Wherever a method is named below, the value is a machine-learned estimate of what it would give, not a calculation or measurement. Some random noise has been added.

The ML-DFT-HSE06 prediction for the binding energy (positive if they attract) (between neutral defects) of a complex of a ruthenium interstitial defect and lithium incorporated on the aluminum sublattice in θ-alumina is 7.7 eV.
ML-DFT-HSE06 Eb (neutral defects, positive means attraction) for interstitial Ag paired with substitutional Br on the S site in zinc-blende ZnS (F-43m, #216): 0.61 eV.
This section concerns a substitutional N atom adjacent to O at an interstitial site (N_Ge–O_i) in diamond-cubic Ge (No. 227), whose complex binding energy for neutral pair from neutral constituents (energy cost of separating the pair) in ML-DFT-HSE06 is 1.32 eV.
For interstitial iron at an interface site in the amorphous HfN0.52O1.22/SiGe(001) stack (remark: an idealized interface; a learned potential made the glass), the ML-DFT-r2SCAN segregation energy (minimum dopant energy over interface sites minus its energy within the semiconductor) is -0.7 eV.
Modelling a complex of one vacancy and one In and three N on adjoining lattice sites in Si-I with ML-DFT-HSE06, one finds that the cluster binding energy (isolated neutral vacancy and dopants minus the neutral cluster) is about 8.40 eV.
What does ML-DFT-r2SCAN give for the work of separation (relaxed separated slabs minus the joined interface, per unit area, with the impurity on its preferred side) of Cr(110) on La2O3(0001) (A-type sesquioxide structure) with oxygen at a coverage of 0.17 ML where the two meet (remark: not checked against measurements)? 1.8 J m⁻².
